Surrogate-model predictions

| Formula | Space group | System | Theory | Remark | Result |
|---|---|---|---|---|---|
| monoclinic HfO2 | P21/c | interstitial Li next to interstitial O | surrogate HSE06 | - | Eb (EF at the CBM, energy released on pairing) 0.44 eV |
| diamond cubic silicon | No. 227 | iron interstitial neighboring an arsenic substitutional | ML-HSE06 | - | Eb ((As_Si-Fe_i)× from As_Si• + Fe_i× + e⁻, energy released on pairing) 0.09 eV |
| theta-Al2O3 | C2/m | W on Al's site next to a vacancy of O | ML-HSE06 | - | Eb ((W_Al-v_O)× from W_Al× + v_O×, energy released on pairing) 1.39 eV |
| 4H-silicon carbide | No. 186 | nitrogen interstitial neighboring a beryllium atom occupying a silicon lattice site | ML-predicted HSE06 | shallow levels aren't counted | (+1/0) charge transition level above the VBM 0.78 eV |